Task: estimate the ML-DFT-r2SCAN result for a (010)-oriented surface of orthorhombic Mn1 Ni2 Rh3 (space group No. 65).
Answer: surface energy γ 2.28 J m-2